Machine-learning estimates for materials that may not exist (not calculations).

Calculations on As3NbNi2 in I4/mmm with ML-r²SCAN+rVV10 yield a speed of longitudinal sound waves of 5.46 km s⁻¹.
With ML-r²SCAN, we obtain for MgNbZnZr in P4mm a speed of longitudinal sound waves of 4.81 km s⁻¹.
Calculations on CsRhF4 in Immm with ML-r²SCAN yield a speed of longitudinal sound waves of 3.91 km s⁻¹.
With ML-r²SCAN, we obtain for La2NiAuAs2 in P-6m2 a speed of longitudinal sound waves of 4.21 km s⁻¹.
With ML-r²SCAN, we obtain for La6NiZn5 in Cmmm a speed of longitudinal sound waves of 3.50 km s⁻¹.
With ML-r²SCAN, we obtain for CrAg2Cu in P4/mmm a speed of longitudinal sound waves of 4.28 km s⁻¹.
With ML-r²SCAN+U, we obtain for F5SbSc in C2/c a speed of longitudinal sound waves of 4.80 km s⁻¹.
Calculations on LaIn2Cu2Pd8 in I4/mmm with ML-r²SCAN yield a speed of longitudinal sound waves of 4.31 km s⁻¹.